Machine-learning estimates, not calculations

Compound & Space group & Case & Functional & Result \\
\hline
bixbyite In2O3 & - & complex of a beryllium interstitial and interstitial oxygen & ML-predicted HSE06 & neutral-state association energy 2.72 eV \\
β-Ga2O3 & - & substitutional Mo on the Ga sublattice beside Cl at an O site & ML-estimated HSE06 & binding energy for E_F pinned at mid-gap -0.56 eV \\
Hf0.5Zr0.5O2 in hafnia's polar orthorhombic form, with Hf and Zr in alternate (001) planes & - & In on the Zr sublattice paired with substitutional Y on the Zr site at nearest-neighbour distance & ML-estimated HSE06 & Fermi-level-dependent binding energy at the host's own trapped hole's level 0.75 eV \\
monoclinic HfO2 & P21/c & C on Hf's site next to interstitial H & ML-estimated HSE06 & binding energy for C_Hf(0) + H_i(+1) → C_Hf–H_i(+1) 1.38 eV \\
wurtzite ZnO & - & F on O's site next to interstitial Cu & ML-estimated HSE06 & binding energy of the neutral pair -0.36 eV \\
2H-MoS2 & P63/mmc & substitutional In on the Mo site next to Mo on the S sublattice & estimated HSE06 & binding energy (positive if they attract) (In_Mo(-1) + Mo_S(+1) → In_Mo–Mo_S(0)) 1.12 eV \\
β-Si3N4 & - & Ga on Si's site next to Li on Si's site & ML-estimated HSE06 & energy lowering upon pairing, Ga_Si(0) + Li_Si(0) → Ga_Si–Li_Si(0) 0.71 eV \\
rock-salt MgO & - & substitutional Nb on the Mg site paired with Li substituting for Mg at nearest-neighbour distance & ML-predicted HSE06 & pair binding energy for a Fermi level at the conduction band's bottom 0.12 eV \\
θ-Al2O3 & - & Ge_Al substitution next to a Mg_Al substitution & estimated HSE06 & stabilization energy of the pair in Ge_Al(-1) + Mg_Al(-1) → Ge_Al–Mg_Al(-2) -0.32 eV \\
wurtzite AlN & P63mc & Mn_Al-V_Al complex & surrogate HSE06 & charge-conserving binding energy for Mn_Al(-1) + v_Al(-2) → Mn_Al–v_Al(-3) -0.01 eV \\
Cu2O & Pn-3m & Ag in place of one Cu atom paired with a Li_i interstitial & ML-estimated HSE06 & defect-pair binding energy for Ag_Cu(0) + Li_i(0) → Ag_Cu–Li_i(0) 0.18 eV \\
wurtzite GaN & - & interstitial N atom adjacent to a single Nb atom replacing Ga & ML-predicted HSE06 & binding energy with pair and constituents neutral 2.04 eV \\
3C-SiC & F-43m & nearest-neighbour pair of interstitial F and interstitial O & estimated HSE06 & neutral complex dissociation energy 1.85 eV \\
monoclinic ZrO2 & - & complex of As at an O site and N at an O site & ML-HSE06 & neutral complex dissociation energy 2.28 eV \\
silicon & - & Se_Si-Mn_i pair & estimated HSE06 & association energy for Se_Si(+1) + Mn_i(+1) → Se_Si–Mn_i(+2) 0.42 eV \\
diamond & - & In_C-Mg_C complex & surrogate HSE06 & binding energy of the complex formed via In_C(+1) + Mg_C(+1) → In_C–Mg_C(+2) 6.11 eV \\